crystal  method  remark  result
non-crystalline Si0.88La0.06Al0.06O1.94  ML-HSE06 hybrid DFT  a learned potential made the glass  estimated E_gap (incl. tail states) 6.02 eV
amorphous Si44Y25Ta21Al10 oxide  ML-r2SCAN meta-GGA  a learned potential made the glass  estimated E_gap (incl. tail states) 4.11 eV
non-crystalline Si0.54Al0.46O1.77  ML-r2SCAN meta-GGA  a learned potential made the glass  estimated E_gap (incl. tail states) 4.61 eV
non-crystalline Si0.19Sb0.51Te0.24Se0.06  ML-HSE06 hybrid DFT  a learned potential made the glass  estimated band gap (tail states excluded) 1.30 eV
amorphous Mg45Si45Y10 oxide  ML-HSE06 hybrid DFT  a learned potential made the glass  estimated E_gap (incl. tail states) 5.47 eV
non-crystalline Si0.86Ta0.11Mg0.03O2.02  ML-HSE06 hybrid DFT  a learned potential made the glass  estimated E_gap (incl. tail states) 5.31 eV
non-crystalline Si0.21Te0.79  ML-HSE06 hybrid DFT  a learned potential made the glass  estimated band gap (tail states excluded) 1.53 eV
non-crystalline Si0.22Te0.78  ML-r²SCAN+D3  a learned potential made the glass  estimated band gap (tail states excluded) 1.18 eV
amorphous Ga oxide  ML-HSE06 hybrid DFT  a learned potential made the glass  estimated E_gap (incl. tail states) 4.04 eV
non-crystalline Ge0.32Sb0.09Te0.59  ML-HSE06 hybrid DFT  a learned potential made the glass  estimated band gap (tail states excluded) 1.19 eV
non-crystalline Si0.08Sb0.57Se0.35  ML-r²SCAN+D3  a learned potential made the glass  estimated band gap (tail states excluded) 1.14 eV
amorphous Si63Ta37 oxynitride with 18% N  ML-r2SCAN meta-GGA  a learned potential made the glass  estimated E_gap (incl. tail states) 2.72 eV